{"formula": "R-3c AlF3(11-20) on Pm-3n Nb3Pt(110)", "xc": "ML-r²SCAN+rVV10", "remark": "this method failed a lab check", "work of separation (WoS) [J m-2]": 1.57}
{"formula": "orthorhombic CaTiO₃(010)/perovskite CaSnO₃(010) stack", "xc": "ML-r²SCAN+rVV10", "remark": "this method failed a lab check", "work of separation (WoS) [J m-2]": 3.00}